Surrogate-model predictions

Within ML-r²SCAN+rVV10, the Au(001)/B-terminated YB2(0001) (aluminium diboride type) interface (remark: this method has passed no lab check, and failed one on pairs that react) is found to have a work of separation of 3.32 J/m^2.
Within ML-r²SCAN+rVV10, Cmcm SrSn(111) covered by Pm-3m NiAl(110) is found to have a work of separation of 1.55 J/m^2.
Fm-3m Cu(111) on R-3c Al2O3(11-23) was studied in ML-r²SCAN+rVV10 (remark: this method failed a lab check: work of separation), where its work of separation equals 1.42 J/m^2.
F-43m ZnS(110) covered by P-62m Pd2Ge(10-10) was studied in ML-r²SCAN+rVV10 (remark: this method failed a lab check: work of separation), where its work of separation equals 1.07 J/m^2.